| crystal | symmetry | theory | formation energy [eV/atom] |
|---|---|---|---|
| La5RuZn2 | Pbam | ML-r²SCAN | -0.28 |